Q: What does ML-HSE06+D3 give for orthorhombic Sn2Se (tin selenide) (Cmcm, orthorhombic)?
A: The estimated bandgap is 0.00 eV.

Q: What does ML-PBE0 give for Ba5Gd2Fe3Ni2ClO14 (P1)?
A: The estimated bandgap is 4.19 eV.

Q: What does ML-DFT-HSE06 give for rhombohedral Sb3AsS6 (R3m, rhombohedral)?
A: The estimated bandgap is 0.88 eV.

Task: estimate the ML-HSE06+D3 result for As8Se3S9 (P-1).
Answer: estimated bandgap 1.77 eV

Q: What does ML-DD-r2SCANH with spin-orbit coupling give for monoclinic MgBeSe2 (magnesium beryllium selenide) (Cm, monoclinic)?
A: The estimated bandgap is 4.31 eV.

Q: What does ML-DFT-HSE06 give for CaSb2O4 (Pbcn)?
A: The estimated bandgap is 3.63 eV.

Q: What does ML-DFT-HSE06 give for triclinic BaThBr3Cl3 (P-1, triclinic)?
A: The estimated bandgap is 5.13 eV.

Task: estimate the ML-DFT-HSE06 result for cubic Hg3Te2F2 (I2_13, cubic).
Answer: estimated bandgap 2.43 eV

Task: estimate the ML-DFT-HSE06 result for triclinic C15H15MnN5O4 (P-1, triclinic).
Answer: estimated bandgap 3.19 eV

Q: What does ML-DFT-HSE06 give for trigonal Th3Te4S2 (P3m1, trigonal)?
A: The estimated bandgap is 1.38 eV.

Q: What does ML-DFT-HSE06 give for C12H14CoN4O5Se2 (P-1)?
A: The estimated bandgap is 3.14 eV.

Task: estimate the ML-DFT-HSE06 result for triclinic HgZn15Ti8O40 (mercury zinc titanium oxide) (P1, triclinic).
Answer: estimated bandgap 3.54 eV

Task: estimate the ML-DFT-HSE06 result for monoclinic CsCdInBr4 (cesium cadmium indium bromide) (P2_1/m, monoclinic).
Answer: estimated bandgap 3.71 eV

Q: What does ML-DFT-HSE06 give for orthorhombic CaCrN3 (calcium chromium nitride) (Cmcm, orthorhombic)?
A: The estimated bandgap is 0.00 eV.

Task: estimate the ML-DFT-HSE06 result for trigonal Hf3ZnO (hafnium zinc oxide) (P31m, trigonal).
Answer: estimated bandgap 0.00 eV

Task: estimate the ML-DFT-HSE06 result for YUO4 (I41/amd).
Answer: estimated bandgap 2.31 eV